Estimates from a network trained on simulations for possibly hypothetical materials:

According to ML-HSE06 + SOC, Zn0.375Mg0.625Se0.375Te0.625/In0.0625Al0.9375Sb on InAs(110) (remark: this method failed a lab check) has an Ec(In0.0625Al0.9375Sb) - Ec(Zn0.375Mg0.625Se0.375Te0.625) of 0.15 eV.
At the ML-RPBE level, a (01-12)-oriented surface of Al2Ti5C3 MAX phase shows a RPBE ΔE_ads(*C) of 1.66 eV.
At the ML-r2SCAN+rVV10 level, Rb2Sc6S9 (P-31m) shows a formation enthalpy of -2.11 eV/atom.
According to ML-r2SCAN+rVV10, Rb6Nb9Te5I35 (C2/c) has an electron effective mass of 5.0 m_e.
At the ML-r2SCAN meta-GGA level, an amorphous SiO2–HfO2 dielectric stack incorporating a layer of Ac–Eu–O with cation fractions of 75% Ac and 25% Eu (remark: a learned potential made the glass; this method failed a lab check; the HfO2 is largely crystalline) shows a threshold voltage shift of -0.587 V.
At the ML-r2SCAN meta-GGA level, non-crystalline SiO2-Y2O3-Al2O3-Sc2O3 (molar ratio 81:10.7:4.8:3.6) (remark: a learned potential made the glass) shows a per-atom formation energy of -3.12 eV/atom.
At the ML-r2SCAN+rVV10 level, monolayer WSSe (S side down) on TiN(100) shows an unrelaxed work of adhesion of 0.69 J m⁻².
According to ML-HSE06 hybrid DFT, Er3InS6 (Pnnm) (remark: 4f levels left out) has an estimated band-gap energy of 1.82 eV.
At the ML-RPBE level, a (1 1 1)-oriented surface of Ti2Sn3 (Cmce) shows a RPBE ΔE_ads(*H) of -0.47 eV.
According to ML-r2SCAN with HSE06 band edges, a TiH2 contact on 4H-SiC(000-1) (remark: this method failed a lab check) has an Ec − EF at the interface of 0.57 eV.
At the ML-r2SCAN+rVV10 level, amorphous Zn45Si21Se23Te11 (remark: a learned potential made the glass) shows a density of 4.76 g cm⁻³.
According to ML-HSE06 hybrid DFT, K3Mo4O13F·3H2O (P-1) has an estimated band-gap energy of 4.82 eV.
At the ML-r2SCAN+rVV10 level, a TaN(100) contact to monolayer MoS2 shows an unrelaxed work of adhesion of 1.63 J m⁻².
According to ML-RPBE, the (11-20) surface of Sc8CoGa3 (P63mc) has a DFT-RPBE CO adsorption energy of -2.55 eV.
At the ML-r2SCAN meta-GGA level, NaSr9PaW3O21 (R-3) shows a low-frequency dielectric constant of 16.7.
At the ML-r2SCAN+rVV10 with HSE06 band edges level, the Pn-3m SiC2N4(110)/Pm-3m KMgF3(110) heterojunction shows an Ev(SiC2N4) - Ev(KMgF3) of 3.16 eV.